Formula  Theory  Remark  Valence offset (film less substrate) [eV]
Ag2BaSnS4(010)/hexagonal CdSe(10-10) interface  ML-r2SCAN+rVV10 with HSE06 band edges  -  0.85
BaMg2Bi2(0001)/MgSe(100) interface  ML-r2SCAN+rVV10 with HSE06 band edges  -  1.95
AlGaN2(010) [wurtzite (10-10)]/cubic HfO2(111) interface  ML-r2SCAN+rVV10 with HSE06 band edges  -  1.08
Sb2Te2Se(0001)/AlGaAs2(100) [zincblende (110)] interface  ML-r2SCAN+rVV10 with HSE06 band edges  -  0.31
NaAlF4(010)/TiO2(110) (P4_2/mnm) interface  ML-r2SCAN+rVV10 with HSE06 band edges  -  -1.93
cubic C(100)/BaMg2Sb2(10-11) interface, fit 2  ML-r2SCAN+rVV10 with HSE06 band edges  -  -0.91
I-42d ZnSnP2(110) on R3m BaTiO3(11-20)  ML-r2SCAN+rVV10 with HSE06 band edges  -  3.18
Cd2GeAs4(001)/Sc2O3(110) interface  ML-r2SCAN+rVV10 with HSE06 band edges  -  2.64
Gd3NbO7(010)/CaPtF6(10-11) interface  ML-r2SCAN+rVV10 with HSE06 band edges  4f levels left out  2.08
R-3c InF3(0001) on R-3m Sb2Te3(0001)  ML-r2SCAN+rVV10 with HSE06 band edges  -  -5.32
Ca3WO6(10-1)/SiC(100) (F-43m) interface  ML-r2SCAN+rVV10 with HSE06 band edges  -  -2.58
Ga2AsP(100) [zincblende (110)]/Nd2O2Se(0001) interface, fit 2  ML-r2SCAN+rVV10 with HSE06 band edges  4f levels left out  0.86
P-3m1 Pr2O2S(0001) on R-3m Ba3As2O8(0001)  ML-r2SCAN+rVV10 with HSE06 band edges  4f levels left out  1.96
LaOF(101)/monoclinic Ga2O3(100) interface, fit 2  ML-r2SCAN+rVV10 with HSE06 band edges  -  0.54
CuAlS2(101)/ZnTe(110) interface  ML-r2SCAN+rVV10 with HSE06 band edges  -  -0.56
4H SiC(11-20)/hexagonal BN(0001) interface  ML-r2SCAN+rVV10 with HSE06 band edges  -  0.60
BaHI(001)/CsPbCl3(100) interface  ML-r2SCAN+rVV10 with HSE06 band edges  -  -0.63
GaAs(110)/Ba2ZnBi2(011) interface  ML-r2SCAN+rVV10 with HSE06 band edges  -  -0.93
hexagonal GaN(11-20)/CuGaS2(101) interface  ML-r2SCAN+rVV10 with HSE06 band edges  -  -0.97
WSe2(0001)/SrCO3(100) interface, fit 3  ML-r2SCAN+rVV10 with HSE06 band edges  -  2.14
Si3Ge(110) [diamond structure (100)]/Ca4P2O(001) interface, fit 2  ML-r2SCAN+rVV10 with HSE06 band edges  -  0.96
Amm2 BaTiO3(010) on F-43m ZnTe(100)  ML-r2SCAN+rVV10 with HSE06 band edges  -  -2.98
YF3(101)/ZnTiO3(10-14) interface  ML-r2SCAN+rVV10 with HSE06 band edges  -  -2.69
BaHfN2(001)/Zn2SnO4(010) [spinel (110)] interface  ML-r2SCAN+rVV10 with HSE06 band edges  -  1.68